README: all listed values are machine-learned estimates of what the stated method would give and should not be cited as calculations or measurements. Some random noise has been added.

Surrogate r2SCAN puts the separation energy per unit area (after relaxation, impurity kept on the side that minimizes the energy) for RuAl (110) deposited over Cl at 10.4 atoms per nm² on WB (112) (remark: not checked against measurements) at 0.3 J/m2.
The predicted binding energy (positive if they attract) (between neutral defects) for interstitial N next to interstitial vanadium in wurtzite BeO (P63mc), using surrogate HSE06, is 6.15 eV.
The entry for W (110) on Pd2Si (10-11) with Cl at 3.5 atoms per nm² where the two meet (remark: not checked against measurements) records the surrogate r2SCAN relaxed interfacial work of separation as about 1.3 J/m2.
Within the surrogate r2SCAN approximation, the interfacial dopant segregation energy for Mn at an interstitial site where ZrGe2 meets SiGe (110) (remark: an idealized interface) takes the value -2.31 eV.
Going by surrogate HSE06, the interstitial detachment energy (cost of moving the added interstitial far from the cluster, all species neutral) for an interstitial N atom held at a single Al4V defect in silicon-I should be 5.1 eV.
Result for the (Re_Ge + Liᵢ) complex in diamond-cubic germanium (Fd-3m, no. 227), surrogate HSE06 level, binding energy of the complex (neutral defects, energy released on pairing): 1.6 eV.
What does surrogate HSE06 give for the interstitial-to-cluster binding energy of the Be2V cluster in Si-I with the Fe interstitial attached (remark: all defects neutral)? 2.2 eV.
The short answer is that the surrogate r2SCAN+rVV10 relaxed separation work for In (101) on HfSi (111) with a sheet density of 1.0e15 O atoms per cm² trapped beneath the film (remark: this method has passed no lab check, and failed one on pairs that react) is 0.8 J/m2.
The table lists the surrogate HSE06 overall cluster binding energy (all species neutral, positive when more stable than the fully separated parts) for a single Mg2Zn2V defect in Ge as 4.07 eV.
